Estimates for ideal, clean interfaces

1. Ba(110) on HfN(001) (rock salt structure): estimated r²SCAN+rVV10 (remark: this method has passed no lab check, and failed one on pairs that react) W_sep 1.05 J/m²
2. P63/mmc AlTi4N3(0001) on Pmmn RuB2(100): estimated r²SCAN+rVV10 W_sep 4.93 J/m²
3. IrSi(010) (Pnma)/Sr(101̄1) (P6₃/mmc) interface: estimated r²SCAN+rVV10 W_sep 2.8 J/m²
4. Im-3m Fe(100) on F-43m TmNiSb(110): estimated r²SCAN+rVV10 (remark: this method failed a lab check: work of separation) W_sep 2.87 J/m²
5. C2/c Cu6Sn5(001) on R-3m CdCN2(01-12): estimated r²SCAN+rVV10 (remark: this method failed a lab check: work of separation) W_sep 0.82 J/m²
6. P6/mmm HfB2(10-11) on P63/mmc Ti2AlC(0001): estimated r²SCAN+rVV10 W_sep 4.21 J/m²
7. TaN(101̄0) (P6̄m2)/TiAl(001) (P4/mmm) interface: estimated r²SCAN+rVV10 W_sep 5.41 J/m²
8. IrO₂(110) (P4₂/mnm)/Cd(101̄0) (P6₃/mmc) interface: estimated r²SCAN+rVV10 W_sep 1.97 J/m²